Surrogate-model predictions

Task: estimate the surrogate r2SCAN+rVV10 result for P4/mmm SrNb4O6(001) on Pnnm RuP2(010) (remark: this method failed a lab check: work of separation).
Answer: work of separation 1.37 J/m²

Q: What does surrogate r2SCAN+rVV10 give for P-421m BaS3(001) on F-43m SiC(100)?
A: The work of separation is 2.9 J/m².

Task: estimate the surrogate r2SCAN+rVV10 result for a hexagonal Ru(10-11)/hexagonal SrTa4O11(10-12) junction (remark: this method failed a lab check: work of separation).
Answer: work of separation 1.74 J/m²

Q: What does surrogate r2SCAN+rVV10 give for an orthorhombic YSi(010)/antifluorite Li2O(111) junction (remark: this method failed a lab check: work of separation)?
A: The work of separation is 0.69 J/m².

Q: What does surrogate r2SCAN+rVV10 give for a cubic ZrB12(100)/rhombohedral LaAlO3(01-12) junction (remark: this method failed a lab check: work of separation)?
A: The work of separation is 2.36 J/m².

Task: estimate the surrogate r2SCAN+rVV10 result for a δ-NbN(100)/rhombohedral Bi(01-15) junction.
Answer: work of separation 0.91 J/m²

Q: What does surrogate r2SCAN+rVV10 give for C2/m CuAl(11-2) on P4/mbm Ta3B2(110)?
A: The work of separation is 4.12 J/m².

Q: What does surrogate r2SCAN+rVV10 give for a tetragonal Ti5Se4(110)/grossite CaAl4O7(100) junction (remark: this method failed a lab check: work of separation)?
A: The work of separation is 0.7 J/m².